Machine-learning estimates, not calculations

| compound | functional | remark | result |
|---|---|---|---|
| NiAl (110) on an A-type sesquioxide-type La2O3 (0001) substrate | ML-r²SCAN+rVV10 | this method failed a lab check: a work of adhesion's change between two substrates | separation work 1.1 J m⁻² |
| Cmcm TaB(010) on F-43m CdTe(100) | ML-r²SCAN+rVV10 | this method failed a lab check: work of separation | ideal work of separation (W_sep) 2.5 J m⁻² |
| NaCl (110) with a ZrB2 (0001) overlayer | ML-r²SCAN+rVV10 | this method failed a lab check: work of separation | ideal work of separation (W_sep) 0.9 J m⁻² |
| K (110) on a rutile-type SnO2 (100) substrate | ML-r²SCAN+rVV10 | this method failed a lab check: a work of adhesion's change between two substrates | separation work 1.4 J m⁻² |